Output of a DFT surrogate (not calculations).

Task: estimate the ML-r²SCAN result for Ta2VO8 in Pm.
Answer: maximum local moment m_max 0.49 μ_B